We used a machine-learned model to estimate what the named method would give for every value below; these are not calculations or measurements. Some random noise has been added.

With ML-estimated r2SCAN, the relaxed film-substrate work of separation for Ni2Si(210) (Co2Si structure) covered first with an amount of F equivalent to 0.36 ML and then with Cu(111) (remark: not checked against measurements) is about 0.90 J/m2.
This section concerns the first-neighbour pair formed by Sb on the Ge sublattice and the S_Ge substitutional defect in SiGe (F-43m), whose pair binding energy (energy of the isolated neutral defects minus that of the neutral pair) in ML-estimated HSE06 is 0.4 eV.
Density functional theory with ML-estimated r2SCAN puts the minimum segregation energy (interface minus semiconductor interior, at the most favourable site) for a substitutional Te atom at the V3Si (A15)/SiGe(110) interface (remark: an idealized interface) at -2.6 eV.
With the ML-estimated r2SCAN+rVV10 functional, the interfacial work of separation (both surfaces relaxed, impurity retained by the one that binds it more strongly) for a film of W(110) on V2C(111) (ζ-Fe2N structure) with H at 3.4 atoms per nm² at the interface (remark: this method has passed no lab check, and failed one on pairs that react) works out to about 4.3 J/m².
In ML-estimated r2SCAN+rVV10, the work of separation (relaxed separated slabs minus the joined interface, per unit area, with the impurity on its preferred side) associated with the Ga(010)/WSi-ended W5Si3-type W5Si3(110) interface after the addition of C at 9.0 atoms per nm² (remark: this method has passed no lab check, and failed one on pairs that react) is 1.11 J/m2.
In this work, the interface segregation energy (referenced to the dopant inside the semiconductor, negative if the best interface site attracts it) for one C atom in place of a host Si atom in the interfacial region of VIr (relaxed from COD 2310206)/SiGe(001) (remark: an idealized interface) at the ML-estimated r2SCAN level is about 0.0 eV.
